Surrogate-model predictions

| compound | space group | system | theory | result |
|---|---|---|---|---|
| zinc-blende GaAs | - | La substituting for Ga next to substitutional Se on the As sublattice | ML-estimated HSE06 | energy lowering upon pairing, La_Ga(0) + Se_As(+1) → La_Ga–Se_As(+1) 0.22 eV |
| 4H-SiC | P63mc | Bi_Si-Si_C complex | ML-predicted HSE06 | association energy for Bi_Si(-1) + Si_C(0) → Bi_Si–Si_C(-1) 0.28 eV |
| anatase TiO2 | - | I on O's site next to Nb on Ti's site | ML-HSE06 | binding energy, neutral complex from neutral partners -0.24 eV |
| 2H-AlN | - | single Y atom replacing Al and substitutional Cl on the N site on neighbouring sites | estimated HSE06 | binding energy (positive if they attract) (between neutral defects) 0.4 eV |